Surrogate-model predictions

When tetragonal Mo2B(001) on an orthorhombic Sb2S3(100) substrate is calculated with surrogate r²SCAN+rVV10 (remark: this method failed a lab check: work of separation), the work of interfacial separation is 2.94 J m-2. We ran surrogate r²SCAN+rVV10 on R-3m RbErO2(0001) on P63/mmc AgCoO2(0001) and found that its work of interfacial separation is 0.73 J m-2. When tetragonal CuMnAs(001) on a cubic Cs2PbCl6(100) substrate is calculated with surrogate r²SCAN+rVV10 (remark: this method failed a lab check: work of separation), the work of interfacial separation is 0.44 J m-2. We ran surrogate r²SCAN+rVV10 on Ce(111) deposited on α-cristobalite-type SiO2(101) (remark: this method failed a lab check: a work of adhesion's change between two substrates) and found that its work of separation (WoS) is 0.6 J m-2. We ran surrogate r²SCAN+rVV10 on cubic MgAu(100) on an orthorhombic Nb3B4(001) substrate and found that its work of interfacial separation is 3.63 J m-2. We ran surrogate r²SCAN+rVV10 on Fe(110) deposited on RuB2(210) (remark: this method has passed no lab check, and failed one on pairs that react) and found that its work of separation (WoS) is 3.85 J m-2. When hexagonal TaB2(0001) on a hexagonal GaN(11-20) substrate is calculated with surrogate r²SCAN+rVV10 (remark: this method failed a lab check: work of separation), the work of interfacial separation is 3.25 J m-2. When Fm-3m Ca(100) on I4/mmm Sr2TiO4(110) is calculated with surrogate r²SCAN+rVV10 (remark: this method failed a lab check: work of separation), the work of interfacial separation is 1.15 J m-2. We ran surrogate r²SCAN+rVV10 on W(110) on Si-ended Mo5Si3(110) (W5Si3 structure) (remark: this method has passed no lab check, and failed one on pairs that react) and found that its work of separation (WoS) is 4.3 J m-2. When trigonal Ce2N2Se(01-11) on a tetragonal BaTiO3(100) substrate is calculated with surrogate r²SCAN+rVV10, the work of interfacial separation is 1.7 J m-2. We ran surrogate r²SCAN+rVV10 on tetragonal Ti5Se4(110) on a hexagonal PtSb(10-10) substrate and found that its work of interfacial separation is 0.88 J m-2. We ran surrogate r²SCAN+rVV10 on orthorhombic FeAl3Si2(001) on a cubic HfPdSn(100) substrate (remark: this method failed a lab check: work of separation) and found that its work of interfacial separation is 2.96 J m-2. We ran surrogate r²SCAN+rVV10 on Pmn21 Cu2HgSiSe4(010) on P63mc CdS(10-10) and found that its work of interfacial separation is 0.79 J m-2. We ran surrogate r²SCAN+rVV10 on rhombohedral BaSnF6(11-20) on a trigonal BaMg2Sb2(0001) substrate and found that its work of interfacial separation is 0.6 J m-2. When cubic Pd(100) on a tetragonal HgCdTe2(100) [zincblende (110)] substrate is calculated with surrogate r²SCAN+rVV10 (remark: this method failed a lab check: work of separation), the work of interfacial separation is 2 J m-2. When hexagonal Ho(10-11) on a hexagonal LaZn5(10-10) substrate is calculated with surrogate r²SCAN+rVV10, the work of interfacial separation is 2.79 J m-2. When trigonal Mg3Sb2(10-11) on a rhombohedral RbPrSe2(10-11) substrate is calculated with surrogate r²SCAN+rVV10, the work of interfacial separation is 0.64 J m-2. When hexagonal NbN(10-10) on a rhombohedral TeO3(11-20) substrate is calculated with surrogate r²SCAN+rVV10 (remark: this method failed a lab check: work of separation), the work of interfacial separation is 2.88 J m-2. We ran surrogate r²SCAN+rVV10 on cubic PaAs(100) on a cubic Co2MnSi(110) substrate and found that its work of interfacial separation is 2.95 J m-2. We ran surrogate r²SCAN+rVV10 on orthorhombic GeAsSe(001) on a cubic CsH(100) substrate and found that its work of interfacial separation is 0.3 J m-2. We ran surrogate r²SCAN+rVV10 on orthorhombic CaCl2(100) on a rhombohedral RbSmS2(11-20) substrate and found that its work of interfacial separation is 0.49 J m-2. We ran surrogate r²SCAN+rVV10 on Ru(0001) deposited on SnO(001) (remark: this method failed a lab check: a work of adhesion's change between two substrates) and found that its work of separation (WoS) is 1.85 J m-2. When orthorhombic AlInN2(010) [wurtzite (10-10)] on a 4H SiC(11-20) substrate is calculated with surrogate r²SCAN+rVV10, the work of interfacial separation is 2.63 J m-2. When tetragonal Pt2Si(100) on a rhombohedral KHoS2(10-14) substrate is calculated with surrogate r²SCAN+rVV10 (remark: this method failed a lab check: work of separation), the work of interfacial separation is 1.11 J m-2.